ML-r2SCAN gives MgCd2Te3 in Cmc2_1, #36 a shear modulus of elasticity of 13 GPa.
ML-r2SCAN+rVV10 gives CaMgBiI in P-3m1, #164 an estimated band-gap energy of 1.6 eV.
ML-r2SCAN predicts that a (010) slab of Sn2Ge2Te2SeS in Pmc2_1, #26 has an ionization energy of 4.6 eV.
ML-r2SCAN+rVV10 with HSE06 band edges gives MoSSe monolayer (S side down) supported on Td-WTe2 (remark: this method failed a lab check) a φ_Bn of 0.3 eV.
ML-r2SCAN predicts that Ti2CrGa in P4/mmm, #123 has a shear modulus of elasticity of 71 GPa.
ML-r2SCAN predicts that a (101) slab of FrAu2In2 in P4/nmm, #129 has a WF of 2.6 eV.
ML-r2SCAN gives NaMg6ScO8 in Fm-3m, #225 a r2SCAN high-frequency relative permittivity of 3.2.
ML-r2SCAN predicts that YAl(BO3)2 in R-3 has an electron effective mass of 1.9 m_0.
ML-r2SCAN predicts that Ca and Ge on each other's sites in Ca3GeO in Imma, #74 (charge: 0) has an energy cost of swapping two nearby atoms of 8.3 eV.
an ML model of a learned potential gives a-(La2O3)0.491(Al2O3)0.361(SiO2)0.148 a volumetric mass density of 4.9 g/cm³.
ML-r2SCAN with HSE06 band edges predicts that a CuS contact to 3C-SiC (110) (remark: this method failed a lab check) has a φ_Bn of 0.3 eV.
ML-r2SCAN+U predicts that Lu2Mo4O15 in Cmmm, #65 has a shear modulus of elasticity of 25 GPa.
an ML model of a learned potential gives amorphous Ti57Si43 oxide a volumetric mass density of 3.1 g/cm³.
an ML model of a learned potential predicts that a-Se60As40 has a volumetric mass density of 4.2 g/cm³.
ML-r2SCAN gives the largely disordered LuY–Al2O3 interface (remark: a learned potential made the glass; this method failed a lab check) an effective work function (EWF) of 3.3 eV.
ML-r2SCAN predicts that an amorphous SiO2–HfO2 dielectric stack incorporating a layer of Ca–In–O with cation fractions of 75% Ca and 25% In (remark: a learned potential made the glass; this method failed a lab check; the HfO2 is largely crystalline) has a gate threshold voltage shift of -0.73 V.